Estimates from a network trained on simulations for materials that may not exist (not simulated directly).

a-Al0.52La0.48O0.965N0.357 by ML-r2SCAN+rVV10 (remark: a learned potential made the glass) => density 4.98 g/cm³